Properties predicted by machine learning for materials that may not exist (not calculations)

Compound & Space group & Method & Threshold energy for direct absorption of 1 per micrometer [eV] \\
\hline
Na$_{2}$HPO$_{3}$·5H$_{2}$O & Pmn2$_{1}$, No. 31 & ML-r2SCAN+rVV10 shifted to the HSE06 gap & 7.67 \\
CsAgYCl$_{6}$ & C2, No. 5 & ML-r2SCAN+rVV10 shifted to the HSE06 gap & 1.87 \\
Hf15SiO32 & P-4m2 & ML-r2SCAN+rVV10 shifted to the HSE06 gap & 6.20 \\
C4H6Li2Mo4N6O13 & P-1 & ML-r2SCAN+rVV10 shifted to the HSE06 gap & 3.34 \\
Gd$_{3}$NpBr$_{4}$N$_{2}$O$_{2}$ & Fmm2, No. 42 & ML-r2SCAN+rVV10 shifted to the HSE06 gap & 2.93 \\
SrK$_{2}$Cl$_{4}$ & C2/m, No. 12 & ML-r2SCAN+rVV10 shifted to the HSE06 gap & 6.51 \\
orthorhombic LaZnInTe₃ & #63 & ML-r2SCAN+rVV10 shifted to the HSE06 gap & 1.81 \\
Ca$_{2}$V$_{2}$O$_{7}$ & C2/m, No. 12 & ML-r2SCAN shifted to the HSE06 gap & 4.86 \\
Ga$_{2}$S$_{3}$ & P2$_{1}$/c, No. 14 & ML-r2SCAN shifted to the HSE06 gap & 3.53 \\
TlCaF$_{5}$ & C2/c, No. 15 & ML-r2SCAN+rVV10 shifted to the HSE06 gap & 5.57 \\
C$_{10}$H$_{9}$CdClO$_{8}$ & P-1, No. 2 & ML-r2SCAN+rVV10 shifted to the HSE06 gap & 4.12 \\
Pb$_{3}$CuSi$_{5}$O$_{14}$ & C2/c, No. 15 & ML-r2SCAN shifted to the HSE06 gap & 4.56 \\
K2AuBr2Cl2 & Fmmm & ML-r2SCAN+rVV10 shifted to the HSE06 gap & 1.54 \\
Ag$_{2}$MgP$_{2}$S$_{6}$ & C2/c, No. 15 & ML-r2SCAN shifted to the HSE06 gap & 3.75 \\
CuMgAs$_{2}$O$_{7}$ & P-1, No. 2 & ML-r2SCAN shifted to the HSE06 gap & 4.25 \\
Cu$_{2}$OBrF & C2/m, No. 12 & ML-r2SCAN+rVV10 shifted to the HSE06 gap & 2.82 \\
Rb$_{2}$GaH$_{2}$F$_{3}$ & Cmmm, No. 65 & ML-r2SCAN shifted to the HSE06 gap & 6.31 \\
La$_{3}$ScAl$_{2}$O$_{9}$ & P-3m1, No. 164 & ML-r2SCAN shifted to the HSE06 gap & 5.49 \\
Na$_{2}$CN$_{2}$ & I4/mmm, No. 139 & ML-r2SCAN shifted to the HSE06 gap & 5.49 \\
Na$_{2}$LiBe$_{2}$H$_{7}$ & P-42$_{1}$m, No. 113 & ML-r2SCAN shifted to the HSE06 gap & 6.24 \\
Li$_{2}$PdF$_{4}$ & P2$_{1}$/c, No. 14 & ML-r2SCAN shifted to the HSE06 gap & 3.78 \\
HfS2Cl2 & C2/m & ML-r2SCAN+rVV10 shifted to the HSE06 gap & 2.96 \\
Sc$_{2}$(CN$_{2}$)NI & Cmmm, No. 65 & ML-r2SCAN shifted to the HSE06 gap & 3.15 \\
Ba$_{6}$CuRu$_{2}$O$_{12}$ & C2/m, No. 12 & ML-r2SCAN shifted to the HSE06 gap & 2.54 \\
ZnIn$_{4}$Ga$_{2}$SiSb$_{4}$S$_{6}$ & R3, No. 146 & ML-r2SCAN+rVV10 shifted to the HSE06 gap & 1.54 \\
Tl2AuI2Br4 & I4/mmm & ML-r2SCAN+U shifted to the HSE06 gap & 1.21 \\
Ra2SrV2O8 & R-3m & ML-r2SCAN shifted to the HSE06 gap & 5.52 \\
CdReO$_{4}$I & C2/m, No. 12 & ML-r2SCAN shifted to the HSE06 gap & 3.00 \\
FrCs$_{2}$Sc$_{2}$F$_{9}$ & I-42d, No. 122 & ML-r2SCAN+rVV10 shifted to the HSE06 gap & 8.74 \\
S$_{8}$H$_{16}$AuF$_{6}$N$_{4}$O$_{4}$Mg & P2/c, No. 13 & ML-r2SCAN+rVV10 shifted to the HSE06 gap & 1.92 \\
Na$_{2}$Ag$_{2}$NpTe$_{4}$ & C2/m, No. 12 & ML-r2SCAN shifted to the HSE06 gap & 1.02 \\
Rb$_{2}$CeUSe$_{6}$ & Fm-3m, No. 225 & ML-r2SCAN+rVV10 shifted to the HSE06 gap & 0.92 \\